{"compound": "tetragonal LaBi₂O₄Cl (102)", "space_group": "P4/mmm", "method": "ML-r2SCAN", "ionization energy [eV]": 5.63}